Estimated by a model fitted to DFT

With estimated HSE06, we obtain for a pair made of copper in an interstitial position and a nitrogen-on-oxygen substitution in α-quartz SiO2 a binding energy of the complex for (N_O–Cu_i) (q = +1) formed from N_O (q = 0) + Cu_i (q = +1) (energy released on pairing) of 1.33 eV. With surrogate HSE06, we obtain for a pair made of substitutional platinum and substitutional aluminum in diamond-cubic Ge (Fd-3m, No. 227) a binding energy of the complex for (Al_Ge–Pt_Ge) (q = 0) formed from Al_Ge (q = -1) + Pt_Ge (q = +1) (energy released on pairing) of 0.6 eV. With estimated r²SCAN, we obtain for C migration by the interstitial mechanism in GeO2 (P3121) (α-quartz, charge +4) a migration barrier of 1.4 eV. With surrogate HSE06, we obtain for a pair made of a zirconium self-interstitial and an iodine-on-oxygen substitution in monoclinic ZrO2 (P21/c, No. 14) a binding energy of the complex for Fermi level at the host's own trapped hole's level (energy released on pairing) of -1.45 eV. Calculations on a pair made of sodium in an interstitial position and fluorine in an interstitial position in ordered Hf0.5Zr0.5O2 (Pc, No. 7) (an ordered alloy) with surrogate HSE06 (remark: shallow levels aren't counted) yield a transition level ε(2-/0) measured from the VBM of 5.4 eV. Calculations on oxygen interstitial migration in wurtzite GaN (P63mc, No. 186) (2- charge state) with ML-predicted r²SCAN yield a migration barrier of 1.65 eV. With estimated HSE06, we obtain for W on Si's site next to Zn on Si's site in 4H-SiC (P63mc) (remark: shallow levels aren't counted) a transition level ε(-/0) measured down from the CBM of 1.08 eV. Calculations on a pair made of a vacancy on the germanium sublattice and a ruthenium-on-germanium substitution in zinc-blende Si0.5Ge0.5 (F-43m, No. 216) (an ordered alloy) with ML-estimated HSE06 (remark: shallow levels aren't counted) yield a transition level ε(2-/-) measured from the VBM of 0.98 eV. With ML-HSE06, we obtain for a pair made of hydrogen in an interstitial position and a carbon-on-oxygen substitution in cassiterite (SnO2) a binding energy of the complex for neutral pair from neutral constituents (energy released on pairing) of 1.89 eV. With surrogate HSE06, we obtain for a pair made of a hafnium self-interstitial and a silicon-on-hafnium substitution in polar orthorhombic HfO2 (Pca21, No. 29) a binding energy of the complex for neutral pair from neutral constituents (energy released on pairing) of 2.36 eV. With ML-predicted HSE06, we obtain for a pair made of a scandium-on-gallium substitution and a cadmium-on-gallium substitution in GaSb-I (remark: shallow levels aren't counted) an acceptor ionization energy (-/0) of 0.04 eV. With ML-estimated HSE06, we obtain for a pair made of a scandium-on-aluminum substitution and an iron-on-aluminum substitution in wurtzite AlN (P63mc, No. 186) (remark: shallow levels aren't counted) a transition level ε(-/0) measured down from the CBM of 2.31 eV.